Learned estimates of DFT results for possibly hypothetical materials.

## ordered Zr0.5Ti0.5Cu2 in #123, neutral Cu vacancy, Cu-rich
ML-r2SCAN results
defect formation energy: 1.1 eV

## Sr4Hf3TiO12 in #229, neutral Hf vacancy, Hf-rich
ML-r2SCAN+rVV10 results
defect formation energy: 15.8 eV